# Machine-learning estimates for possibly hypothetical materials (not simulated directly)

[ML-RPBE] Cu₈Fe₃Al₂Ge₂(101) slab [I4/mmm, No. 139]: adsorption energy of CO by RPBE = -1.1 eV
[ML-RPBE] Ga₂NiMg(041) slab [Cmcm, No. 63]: adsorption energy of H by RPBE = -0.1 eV